Approximate values from a learned model for known or invented materials (not calculations)

We ran ML-HSE06+SOC on the AlAs1−xPx (x = 0.4375)/InAs1−xPx (x = 0.625) heterojunction, strained to InP (001) (remark: this method failed a lab check) and found that its electron barrier from the first layer into the second is -0.3 eV.
When the AlAs1−xPx (x = 0.0625)/MgSe heterojunction, strained to In0.875Al0.125P (110) is calculated with ML-HSE06+SOC (remark: this method failed a lab check), the electron barrier from the first layer into the second is 0.1 eV.
We ran ML-HSE06+SOC on AlAs0.8125Sb0.1875/GaAs0.1875Sb0.8125 on In0.875Al0.125As(001) (remark: this method failed a lab check) and found that its electron barrier from the first layer into the second is 0.0 eV.
When the In0.25Ga0.75As0.625Sb0.375/GaAs1−xPx (x = 0.1875) heterojunction, strained to GaP (001) is calculated with ML-HSE06+SOC (remark: this method failed a lab check), the electron barrier from the first layer into the second is 0.4 eV.
We ran ML-HSE06+SOC on Cd0.75Mg0.25S0.875Se0.125/In0.625Al0.375As on InP(110) (remark: this method failed a lab check) and found that its electron barrier from the first layer into the second is 0.2 eV.
When the AlAs/InP heterojunction, strained to InP (001) is calculated with ML-HSE06+SOC (remark: this method failed a lab check), the electron barrier from the first layer into the second is -0.3 eV.
We ran ML-HSE06+SOC on the CdxMg1−xTe (x = 0.625)/ZnxMg1−xTe (x = 0.0625) heterojunction, strained to MgTe (001) (remark: this method failed a lab check) and found that its electron barrier from the first layer into the second is 0.6 eV.
We ran ML-HSE06+SOC on the InxGa1−xAs (x = 0.625)/Al0.3125Ga0.6875As0.8125Sb0.1875 heterojunction, strained to AlSb (001) (remark: this method failed a lab check) and found that its electron barrier from the first layer into the second is 0.5 eV.
We ran ML-HSE06+SOC on the Si1−xSnx (x = 0.0625)/GaAs heterojunction, strained to Si (110) (remark: this method failed a lab check) and found that its electron barrier from the first layer into the second is 0.4 eV.
When the AlxGa1−xAs (x = 0.0625)/InxAl1−xP (x = 0.6875) heterojunction, strained to GaAs (001) is calculated with ML-HSE06+SOC (remark: this method failed a lab check), the electron barrier from the first layer into the second is 0.2 eV.
When Hg0.5Zn0.3125Mg0.1875Te/Zn0.375Mg0.625Te on CdTe(110) is calculated with ML-HSE06+SOC (remark: this method failed a lab check), the electron barrier from the first layer into the second is 1.0 eV.
When Al0.0625Ga0.9375As0.6875P0.3125/AlAs0.6875Sb0.3125 on GaAs(001) is calculated with ML-HSE06+SOC (remark: this method failed a lab check), the electron barrier from the first layer into the second is -0.2 eV.